1. orthorhombic Mg1 O1 S1 Sr1 (Cmc21): ML-r²SCAN band center of the strongest IR absorption 393 cm-1
2. Ag5GaSe4 (P1): ML-r2SCAN+rVV10 modulus of hydrostatic compression 48 GPa
3. CdCu6Pb2O12 (P212121): ML-r²SCAN hole-polaron mass m_pol 4 m_e
4. interface of Al0.75In0.25Sb with Ga0.8125In0.1875As (substrate: InP(001)): ML-HSE06+SOC predicted band gap Eg of In0.1875Ga0.8125As 0.57 eV
5. Na2MgGe2S6 (Cc): ML-r²SCAN maximum effective transverse piezoelectric stress constant of a clamped thin film 0.4 C m⁻²
6. SmBiV2O8 (I-4m2): ML-r²SCAN mh* (ab plane) 1.8 m_e
7. tetragonal Zr-Pt-Mg compound ZrPt4Mg3 (I-42m): ML-r²SCAN L* (CIELAB colour) 80
8. GaNbMoO7 (P1): ML-r2SCAN+U shifted to the HSE06 gap Abbe number (νd) 20
9. Cs4Ba2Fe3MoO11 (P-1): ML-HSE refractive index 1.9
10. tetragonal Cr-Ag-Pd-Zn compound Cr2AgPd2Zn3 (P-4m2): ML-r²SCAN spectral extent of optical hyperbolicity 0.00 eV
11. tetragonal B2 C1 Co2 Gd1 (I4/mmm): ML-r²SCAN interband part of Im ε(ω) at a photon energy of 1.25 eV 30
12. tetragonal LaPd2Mn2C (lanthanum palladium manganese carbide) (I4/mmm), (0 0 1) surface: ML-r²SCAN mean of the two principal surface stresses (tension positive) 1.0 N/m
13. tetragonal Sc-Rh-Al compound ScRh2Al (P4mm): ML-r²SCAN ρλ along the most favorable axis 31 ×10⁻¹⁶ Ω m²
14. tetragonal GdBiO3 (gadolinium bismuth oxide) (P4/nmm): ML-r2SCAN+rVV10 cohesive energy 5.6 eV per atom
15. tetragonal Y-Cu-Au-Al compound Y2CuAu3Al4 (P-4m2): ML-r²SCAN interband part of Im ε(ω) at a photon energy of 0.5 eV 64
16. Mn2Fe3Cu5Tc6Ru4O40 (R3m): ML-r²SCAN transverse wave speed cT 3.2 km/s